# Values estimated by a neural network for real and hypothetical materials

compound, theory, remark, interlayer separation energy [J m⁻²]
bilayer V2AgS4, ML-r2SCAN+rVV10, this method failed a lab check, 0.438
bilayer RhTe, ML-r2SCAN+rVV10, this method failed a lab check, 0.690
bilayer Ta2AgSr12, ML-r2SCAN+rVV10, this method failed a lab check, 0.316
bilayer VSiSe3, ML-r2SCAN+rVV10, this method failed a lab check, 0.281
2L-As2S3 (SG 2), ML-r2SCAN+rVV10, this method failed a lab check, 0.261
stack of two P monolayers, ML-r2SCAN+rVV10, this method failed a lab check, 0.374
bilayer SAsSe, ML-r2SCAN+rVV10, this method failed a lab check, 0.279
bilayer Sr(OH)2, ML-r2SCAN+rVV10, this method failed a lab check, 0.477